# ML estimates for possibly hypothetical materials

## Hf$_{16}$MgTi$_3$Cu$_3$Ag (No. 123), (312)-oriented surface
ML-RPBE results
ΔE_CH$_3$* (RPBE): -0.12 eV

## NbNi2B2 (Cmc21), (110) surface
ML-RPBE results
DFT-RPBE adsorption energy E$_{ads}$ of N: -1.12 eV

## Tm$_2$ZnGe (No. 11), (100)-oriented surface
ML-RPBE results
ΔE_CO* (RPBE): -1.25 eV

## YMgZn17 (R3m), (21-31) surface
ML-RPBE results
DFT-RPBE adsorption energy E$_{ads}$ of O: -0.85 eV